Estimates, from a fitted model

The standard ML-estimated band gap energy of Gd2TePb2Br2O6 is 3.13 eV.
The ML-estimated volume modulus of Zn0.93Mn0.07Te equals 48.9 gigapascals.
Likewise, Bi4 O10 Rb1 Re1 possesses an ML-estimated enthalpy of formation ΔH_f of -1.4 eV/atom.
The ML-estimated stiffness coefficient C11 of Lu2Mn2S7 has a value of 92 gigapascals.
Room-temperature ML-estimated a lattice parameter of TmYO3 (space group P63/mcm): 5.297 Å
The accepted ML-estimated band gap of Ag1 In2 P1 S2 is 1.12 eV.
The ML-estimated total thermal conductivity associated with B1 Na1 O6 Ti2 is 2.8 W/(m K).
The ML-estimated enthalpy of formation from the elements of LiH2PO3 is close to -1.86 eV/atom.
Meanwhile, the ML-estimated energy of formation of Br1 Na1 O5 Tl4 is -1.0 eV/at..
Thanks — so Lu1 Mn5 has an ML-estimated formation enthalpy of -0.08 eV/atom, right?
Students should remember that Cc K2SiIn2S6 has an ML-estimated bandgap of 3.53 eV.
At ambient conditions the ML-estimated ionization energy of praseodymium dititanate (Fd-3m) is 6.21 eV.